Estimates, from a fitted model

# ML-estimated formation enthalpy [eV/at.]; ML-estimated atomic volume [Å³]
As$_5$Ca$_2$In$_4$Zn is -0.60 24.9
cesium ozonide (CsO$_3$) is -0.68 21.4
Na3BH6 is -0.30 11.60
Ho$_2$NaO$_6$V is -3.18 13.00
MgZr is -0.04 22.7
As$_2$Ba$_2$O$_5$ is -2.36 18.10
LiCu2S2 is -0.65 15.73
PtBr5 is -0.34 29.6
Ga$_2$Ge is -0.02 19.81
Mo$_{0.17}$Mn$_{0.83}$ is -0.03 13.04
MgSb is -0.37 27.2
Al2Sn3O7 is -2.34 14.35
Tl2Ag3As3O12 is -1.05 13.98
Ru$_{0.3}$Ir$_{0.7}$O$_2$ is -0.92 10.57
Hf$_3$Te is -0.53 21.8
BTeF is -1.14 22.5
CoTl$_3$ is 0.14 22.8
Bi$_2$O$_{13}$PdSr$_3$Te$_3$ is -1.81 16.66
MgN$_2$Sr$_2$ is -0.76 19.21
Na$_2$Te$_2$Tl is -0.70 31.8
erbium oxyfluoride (ErOF) is -4.23 12.77
lutetium monogermanide (LuGe) is -0.89 21.1
S$_7$TaY$_3$ is -1.97 20.7
ErScO3 is -3.94 12.17